Estimates for ideal, clean interfaces

monoclinic TaON(111) covered by CaCu5-type ThIr₅(101̄0) by surrogate r²SCAN+rVV10 (remark: this method failed a lab check: work of separation) => work of interfacial separation 2.5 J/m2
cubic BaSe(100) covered by fcc Pt(110) by surrogate r²SCAN+rVV10 (remark: this method failed a lab check: work of separation) => work of interfacial separation 1.6 J/m2